Estimated by a model fitted to DFT

Crystal; Functional; Remark; W_sep [J/m²]
Mo(110) in contact with MnP-structured NiGe(011); ML-predicted r2SCAN+rVV10; this method has passed no lab check, and failed one on pairs that react; 3.43
Fm-3m Au(110) deposited on Fm-3m Al(100); ML-predicted r2SCAN+rVV10; -; 2.76
Pm-3m YZn(100) deposited on R-3m KSmS2(0001); ML-predicted r2SCAN+rVV10; this method failed a lab check: work of separation; 0.65
F-43m ZnSe(111)B deposited on R-3m Bi2Se3(0001); ML-predicted r2SCAN+rVV10; -; 0.32
Cmcm Pd3S(001) deposited on Ibam V6Si5(011); ML-predicted r2SCAN+rVV10; -; 3.4
I4/mmm Ba2ZrO4(001) deposited on Ibam Ba2ZnAs2(010); ML-predicted r2SCAN+rVV10; -; 0.51
P4/nmm NdOBr(001) deposited on Fm-3m NaH(100); ML-predicted r2SCAN+rVV10; -; 0.16
P63/mmc Zn(0001) on R-3 MnTiO3(0001); ML-predicted r2SCAN+rVV10; this method failed a lab check: work of separation; 1.16
P4/mmm Sr2Nb5O9(001) deposited on I-42m Cu2CdGeTe4(001); ML-predicted r2SCAN+rVV10; this method failed a lab check: work of separation; 1.04
P63/mmc V2GaC(0001) deposited on Fm-3m HfB12(110); ML-predicted r2SCAN+rVV10; -; 5.17
Fm-3m PrH2(110) deposited on P21/c Ca3WO6(001); ML-predicted r2SCAN+rVV10; this method failed a lab check: work of separation; 1.38
P212121 BeO2H2(001) deposited on I4/mmm Cs2HgO2(001); ML-predicted r2SCAN+rVV10; -; 0.52